Machine-learning estimates, not calculations

Crystal; Symmetry; Case; Functional; Result
InGaZnO4; No. 10; Ge_{Zn}-V_{O}, ordered alloy; estimated HSE; binding energy (positive if they attract) (Ge_Zn(+2) + v_O(+2) → Ge_Zn–v_O(+4)) -1.39 eV
CuAu-I ordered In0.5Ga0.5As; -; O_{As}-K_{i}, ordered alloy; ML-estimated HSE; binding energy (positive if they attract) (between neutral defects) 0.25 eV
ZnO; -; Li_{Zn}-N_{i}; surrogate HSE; binding energy (positive if they attract) (between neutral defects) 2.28 eV
ordered Hf0.5Zr0.5O2; No. 7; Cu_{Hf}-Re_{Zr}, ordered alloy; surrogate HSE; binding energy (positive if they attract) (between neutral defects) 5.17 eV
monoclinic ZrO2; P21/c; C on Zr's site next to interstitial Fe; ML-predicted HSE; binding energy (positive if they attract) (C_Zr(-2) + Fe_i(0) → C_Zr–Fe_i(-2)) 2.09 eV
GaN; -; La_{Ga}-Li_{Ga}; surrogate HSE; binding energy (positive if they attract) (La_Ga(0) + Li_Ga(0) → La_Ga–Li_Ga(0)) 0.93 eV
α-Al2O3; R-3c; W on Al's site next to Y on Al's site; estimated HSE; binding energy (positive if they attract) (between neutral defects) 0.21 eV
beta-Ga2O3; C2/m; interstitial Cu next to interstitial O; ML-HSE; binding energy (positive if they attract) (Cu_i(+2) + O_i(+1) → Cu_i–O_i(+3)) -0.54 eV
cubic BAs; No. 216; Ni_{B}-Ta_{B}; ML-HSE; binding energy (positive if they attract) (Ni_B(-1) + Ta_B(0) → Ni_B–Ta_B(-1)) 0.27 eV
m-HfO2; -; C_{O}-Li_{Hf}; estimated HSE; binding energy (positive if they attract) (C_O(+1) + Li_Hf(-3) → C_O–Li_Hf(-2)) 1.74 eV
Si; -; substitutional Ge atom adjacent to vanadium in an interstitial position; ML-HSE; binding energy (positive if they attract) (Ge_Si(0) + vanadium_i(0) → Ge_Si–vanadium_i(0)) 0.03 eV
α-quartz SiO2; -; Be_{Si}-Li_{i}; surrogate HSE; binding energy (positive if they attract) (Fermi level at mid-gap) 3.12 eV